Estimates, from a fitted model

ML-estimated band gap [electron-volts]
AgHgP3Se6 1.8
Eu3Sc6Be3SiO17 3.2
caesium tetrachloroaurate (CsAuCl4) 2.4
LiPSe3 2.0
Ba2Sb2Se3O2 1.7
Pr2Y6Si11Sb12O16 0.9
Cd2Sn1.84Ge0.16AsSb3 0.11
Gd3O6Sc 5.6
Ca2.25Be0.75N2 2.0
Bi2Se2.25Te0.75 0.26
K3CrS6N6 (P-1) 2.1
KHgBr3 3.1
Rb3Sm(AsO4)2 (C2/c) 5.1
GePbS2 1.3
Ga1.94Sb0.06S3 3.0
K0.94Rb0.06SnAsS5 2.2
K9Re2H6S 2.4
Zr0.1Al0.9Se2 2.0
Ba0.2Sr0.8Br2 6.1
La2Mn2S2O3 1.7
Ba2Pd2RhF12 2.0
Ba2Ta2O7 4.0
K0.11Cl0.015H0.135MnO2.05 1.3
Ge0.9In0.1P (C2/m) 1.1
Ba2Co(AlO3)2 3.4
Zn3Bi16Pb2Se29 0.62
RbNa8In8As4P7 1.2
CsCa0.98Tm0.02Cl1.19Br1.81 7.0
BaPrAgS3 (Pnma) 2.4
LiIn(ClO3)4 6.2
Sn0.99Ge0.01S 1.1
trichlorine nitride (NCl3) 3.7